A fitted model's guesses for known or invented materials (not first-principles results).

When orthorhombic Sc₃Ir₃Ga₈ intermetallic in Pbcm, #57 is calculated with ML-DFT-r2SCAN, the small-sphere absorption in water over the 400–700 nm range is 11.0 μm²/μm³.
We ran ML-DFT-r2SCAN on orthorhombic Sr₃RuB₇ (strontium ruthenium boride) in Cmcm, #63 and found that its small-sphere absorption in water over the 400–700 nm range is 15.2 μm²/μm³.
We ran ML-DFT-r2SCAN on tetragonal Ti₃NbZn₂ intermetallic in P4/mmm, #123 and found that its small-sphere absorption in water over the 400–700 nm range is 13.5 μm²/μm³.
We ran ML-DFT-r2SCAN on monoclinic YTi₁₃Zn₂Ge₃Au₂ in C2/m, #12 and found that its small-sphere absorption in water over the 400–700 nm range is 15.5 μm²/μm³.
When orthorhombic Mn₃Co₄Ge₆ (manganese cobalt germanide) in Cmm2, #35 is calculated with ML-DFT-r2SCAN, the small-sphere absorption in water over the 400–700 nm range is 13.2 μm²/μm³.
We ran ML-DFT-r2SCAN on monoclinic Ga₂IrSi₃ (gallium iridium silicide) in Cm, #8 and found that its small-sphere absorption in water over the 400–700 nm range is 9.4 μm²/μm³.
We ran ML-DFT-r2SCAN on cubic Sc₅Mn₂Se₂N₄ in Fm3̄m, #225 and found that its small-sphere absorption in water over the 400–700 nm range is 13.5 μm²/μm³.
We ran ML-DFT-r2SCAN on tetragonal Ba₂Ni₃PtSn₄ intermetallic in P4̄m2, #115 and found that its small-sphere absorption in water over the 400–700 nm range is 26.3 μm²/μm³.
When orthorhombic Hf₃Ta₂Cu₂Ni₅Pd₆ in Cmmm, #65 is calculated with ML-DFT-r2SCAN, the small-sphere absorption in water over the 400–700 nm range is 10.1 μm²/μm³.
When trigonal NdY₆Ni₅P₈ (neodymium yttrium nickel phosphide) in P3̄m1, #164 is calculated with ML-DFT-r2SCAN, the small-sphere absorption in water over the 400–700 nm range is 16.7 μm²/μm³.
When monoclinic Sr₄CuNi₈Ir₃Rh₈ in Cm, #8 is calculated with ML-DFT-r2SCAN, the small-sphere absorption in water over the 400–700 nm range is 14.7 μm²/μm³.
When tetragonal Ti₄Os₅Al intermetallic in P4/mmm, #123 is calculated with ML-DFT-r2SCAN, the small-sphere absorption in water over the 400–700 nm range is 6.01 μm²/μm³.
We ran ML-DFT-r2SCAN on tetragonal Ti₂Co₂Zn intermetallic in P4/mbm, #127 and found that its small-sphere absorption in water over the 400–700 nm range is 10.3 μm²/μm³.
We ran ML-DFT-r2SCAN on Ca3Mg7Ga2 in Cmmm and found that its small-sphere absorption in water over the 400–700 nm range is 19.8 μm²/μm³.
We ran ML-DFT-r2SCAN on tetragonal PdAlCu₆ intermetallic in P4/mmm, #123 and found that its small-sphere absorption in water over the 400–700 nm range is 24.8 μm²/μm³.
We ran ML-DFT-r2SCAN on tetragonal CuSbIr₉Rh in P4/mmm, #123 and found that its small-sphere absorption in water over the 400–700 nm range is 8.52 μm²/μm³.
We ran ML-DFT-r2SCAN on SrGa12Si6Ni5Pt6 in P-3m1 and found that its small-sphere absorption in water over the 400–700 nm range is 16.6 μm²/μm³.
When tetragonal VCuAuGa₂ intermetallic in P4/nmm, #129 is calculated with ML-DFT-r2SCAN, the small-sphere absorption in water over the 400–700 nm range is 11.5 μm²/μm³.
We ran ML-DFT-r2SCAN on Pt4AuMn in P4/mmm and found that its small-sphere absorption in water over the 400–700 nm range is 14.8 μm²/μm³.
We ran ML-DFT-r2SCAN on monoclinic CuScTe₄ (copper scandium telluride) in C2/m, #12 and found that its small-sphere absorption in water over the 400–700 nm range is 18.4 μm²/μm³.
When tetragonal Sc₃Zn₂ intermetallic in P4/mbm, #127 is calculated with ML-DFT-r2SCAN, the small-sphere absorption in water over the 400–700 nm range is 29.5 μm²/μm³.
When orthorhombic Sc₃Co₂Tb₇ intermetallic in Cmmm, #65 is calculated with ML-DFT-r2SCAN, the small-sphere absorption in water over the 400–700 nm range is 17.0 μm²/μm³.
When AlV2Cu12Si4 in P4/mmm is calculated with ML-DFT-r2SCAN, the small-sphere absorption in water over the 400–700 nm range is 14.8 μm²/μm³.
We ran ML-DFT-r2SCAN on monoclinic Co₄In₅Si (cobalt indium silicide) in C2/m, #12 and found that its small-sphere absorption in water over the 400–700 nm range is 14.5 μm²/μm³.